Estimates, from a fitted model

For each compound: ML-estimated fundamental gap [electron volts]; ML-estimated volume per atom [Å³]; ML-estimated Debye characteristic temperature [K]; ML-estimated high-frequency dielectric constant; ML-estimated bulk modulus [gigapascals]
Sr6Be3Al4As10 1.37, 23.2, 301, 8.6, 55
Sr<sub>6</sub>Eu<sub>3</sub>Ti<sub>3</sub>P<sub>4</sub>S<sub>25</sub> 1.78, 23.3, 265, 5.4, 41.2
Eu<sub>10</sub>Se<sub>13.8</sub>S<sub>0.2</sub>O (I4<sub>1</sub>/acd) 1.25, 25.4, 203, 8.6, 64
Rb<sub>2</sub>WI<sub>6</sub> 0.99, 40.2, 98.9, 5.0, 12.6
Zn0.8Be0.2Te 2.59, 26.9, 239, 7.3, 54
Cd<sub>0.1</sub>Mg<sub>0.9</sub>Te 3.12, 32.8, 191, 5.1, 39.1
NaNdO<sub>2</sub> 5.09, 15.16, 401, 3.56, 85
Ho4AlSb0.8Bi0.2S9 2.07, 21.7, 275, 6.9, 69